Estimates for ideal, clean interfaces

Task: estimate the surrogate r2SCAN+rVV10 result for hexagonal LaGa2 (10-12)/tetragonal BaHfN2 (001) (remark: this method failed a lab check: work of separation).
Answer: ideal work of separation 1.3 J/m2

Q: What does surrogate r2SCAN+rVV10 give for hexagonal Ru (10-10)/cubic Nb3Sn (100)?
A: The ideal work of separation is 4.92 J/m2.

Q: What does surrogate r2SCAN+rVV10 give for trigonal HfTe2 (0001)/α-Pt2Si (101)?
A: The ideal work of separation is 1.21 J/m2.

Q: What does surrogate r2SCAN+rVV10 give for Fd-3m PrPt2(100) on Pnma CaZrO3(100) (remark: this method failed a lab check: work of separation)?
A: The ideal work of separation is 1.92 J/m2.

Q: What does surrogate r2SCAN+rVV10 give for rhombohedral Cs2O (10-14)/cubic ZnAl2O4 (100)?
A: The ideal work of separation is 1.8 J/m2.

Task: estimate the surrogate r2SCAN+rVV10 result for P-6m2 NbN(10-10) on P4/mmm MnPt(101).
Answer: ideal work of separation 2.49 J/m2

Q: What does surrogate r2SCAN+rVV10 give for monoclinic MoO2 (010)/cubic ZrIr3 (110)?
A: The ideal work of separation is 2.29 J/m2.

Q: What does surrogate r2SCAN+rVV10 give for cubic AuZn (100)/perovskite KTaO3 (100) (remark: this method failed a lab check: work of separation)?
A: The ideal work of separation is 0.54 J/m2.

Q: What does surrogate r2SCAN+rVV10 give for FeB-type ZrGe (001)/rhombohedral Bi (0001)?
A: The ideal work of separation is 0.89 J/m2.

Q: What does surrogate r2SCAN+rVV10 give for Fm-3m Cu(110) on Cmc21 MoP2(111)?
A: The ideal work of separation is 2.67 J/m2.

Q: What does surrogate r2SCAN+rVV10 give for Pm-3m AuZn(100) on Fm-3m Li3Sb(100) (remark: this method failed a lab check: work of separation)?
A: The ideal work of separation is 1.65 J/m2.

Q: What does surrogate r2SCAN+rVV10 give for β′-TaRu (101)/Cu3Au-type PaIr3 (111)?
A: The ideal work of separation is 4.67 J/m2.

Task: estimate the surrogate r2SCAN+rVV10 result for face-centered cubic Ag (110)/rock-salt KF (100) (remark: this method failed a lab check: work of separation).
Answer: ideal work of separation 0.34 J/m2

Q: What does surrogate r2SCAN+rVV10 give for cubic NbN (100)/bcc Cs (100)?
A: The ideal work of separation is 0.56 J/m2.

Task: estimate the surrogate r2SCAN+rVV10 result for cubic LaNi2 (111)/cubic Ti2C (111).
Answer: ideal work of separation 2.95 J/m2

Q: What does surrogate r2SCAN+rVV10 give for P4/mmm CuAu(110) on Pm-3m RuAl(100)?
A: The ideal work of separation is 3.63 J/m2.

Q: What does surrogate r2SCAN+rVV10 give for hexagonal Dy (10-10)/tetragonal NbP (101)?
A: The ideal work of separation is 3.77 J/m2.

Task: estimate the surrogate r2SCAN+rVV10 result for α-Al (111)/β-Ta2N (0001).
Answer: ideal work of separation 4.31 J/m2

Task: estimate the surrogate r2SCAN+rVV10 result for Al (001)/Nb2O5 (110) (B-type pentoxide type) (remark: this method failed a lab check: a work of adhesion's change between two substrates).
Answer: ideal work of separation 1.26 J/m2

Q: What does surrogate r2SCAN+rVV10 give for Pm-3m MgPd(110) on I4mm BaSrTi2O6(100) [perovskite (110)] (remark: this method failed a lab check: work of separation)?
A: The ideal work of separation is 1.52 J/m2.

Task: estimate the surrogate r2SCAN+rVV10 result for Mo(110) on Nb2C(01−12) (anti-CdI2 structure) (remark: this method has passed no lab check, and failed one on pairs that react).
Answer: ideal work of separation 3.99 J/m2

Q: What does surrogate r2SCAN+rVV10 give for I4/mcm Hf2Ge(101) on P63/mmc PtSb(10-10)?
A: The ideal work of separation is 2.35 J/m2.

Q: What does surrogate r2SCAN+rVV10 give for cubic SnTe (110)/hexagonal Na3As (0001)?
A: The ideal work of separation is 0.68 J/m2.

Q: What does surrogate r2SCAN+rVV10 give for Fm-3m Pt(100) on R-3m AgScO2(0001) (remark: this method failed a lab check: work of separation)?
A: The ideal work of separation is 2.16 J/m2.